Machine-learning estimates for materials that may not exist:

ML-r2SCAN+rVV10 predicts that the TaC(100)/ML MoSi2N4 junction has an unrelaxed work of separation W_sep of 0.48 J/m2.
ML-r2SCAN+rVV10 predicts that the Fe(100)/ML GaTe junction has an unrelaxed work of separation W_sep of 1.55 J/m2.